Surrogate-model predictions

With ML-estimated HSE06, we obtain for the iodine–sodium complex (I_{P}–Na_{i}) in InP (indium(III) phosphide) (remark: shallow levels aren't counted) a transition level above valence band (+3/+1) of 0.89 eV.

With ML-estimated HSE06, we obtain for the molybdenum–iron complex (Mo_{Zn}–Fe_{i}) in ZnO (zinc(II) oxide) (remark: shallow levels aren't counted) a transition level above valence band (+2/+1) of 2 eV.

Calculations on Ti on La's site next to a vacancy of O in rhombohedral LaAlO3 in R-3c with estimated HSE06 yield a binding energy (positive if they attract) (Ti_La(+1) + v_O(+2) → Ti_La–v_O(+3)) of 0.37 eV.

With estimated HSE06, we obtain for the beryllium–yttrium complex (Be_{In}–Y_{Zn}) in InGaZnO4 (indium gallium zinc oxide) in P2/m (ordered arrangement of the alloy atoms) a binding energy (positive if they attract) (Fermi level at the conduction band's bottom) of 0.66 eV.